Estimates, from a fitted model

Columns: ML-estimated lattice parameter c [Å]; ML-estimated rigidity [GPa]; ML-estimated volume per atom V₀ [Å³]; ML-estimated thermal conductivity λ [W/(cm K)]
Mn2Sn0.12Sb0.88 (#129), 6.7, 26, 17.69, 0.0310
Ca2MgP2 (#139), 6.8, 34, 23.7, 0.0287
Sr2CuTe0.2S0.8O6 (I4/m), 8.9, 41, 12.61, 0.0244
Gd5Sn3 (#193), 6.7, 36, 29.0, 0.0168
ScAgS2 (#194), 10.3, 26, 19.84, 0.0135
CsYSe2 (#194), 21.8, 23, 32.1, 0.0170
HoTiBi (#139), 10.9, 33, 24.2, 0.0476
DyVNi (#189), 4.62, 27, 17.68, 0.0383